Predictions of a model fitted to DFT for possibly hypothetical materials (not simulated directly).

Q: What does ML-r2SCAN give for barium strontium oxide (Ba₂Sr₃O₅) (Immm)?
A: The hole mass is 1.33 m_e.

Q: What does ML-r2SCAN give for amorphous Co–La–Ga–B (62 at.% Co, 20 at.% La, 8 at.% Ga and 10 at.% B) (remark: a learned potential made the glass)?
A: The density is 7.52 g/cm³.

Task: estimate the ML-r2SCAN+rVV10 result for BaNaAl2Tl3InSe8 (I-42m).
Answer: estimated band gap 0.00 eV

Q: What does ML-HSE06 + spin-orbit coupling give for the AlGaP (Al content 75%)/GaAsSb (Sb content 25%) heterojunction grown on In₀.₃₁₂₅Al₀.₆₈₇₅Sb(001) (remark: this method failed a lab check)?
A: The electron barrier from the first layer into the second is -0.16 eV.

Task: estimate the ML-r2SCAN with HSE06 band edges result for YNi3 on AlGaN2(10-10) (remark: this method failed a lab check).
Answer: electron barrier 2.11 eV

Q: What does ML-HSE06 give for rubidium uranium oxide (Rb₃U₄O₁₂) (R3̄m)?
A: The static dielectric constant is 19.8.

Task: estimate the ML model of a dielectric-dependent hybrid + spin-orbit coupling result for the BaSn₀.₂₅Ti₀.₇₅O₃/BaSn₀.₅Ge₀.₅O₃ heterojunction grown on Ba₀.₅Sr₀.₅Zr₀.₂₅Sn₀.₇₅O₃(001) (remark: this method failed a lab check).
Answer: electron barrier from the first layer into the second -1.65 eV

Task: estimate the ML-r2SCAN+rVV10 result for amorphous Ge–Se (69 at.% Ge and 31 at.% Se) (remark: a learned potential made the glass).
Answer: formation energy 0.03 eV/atom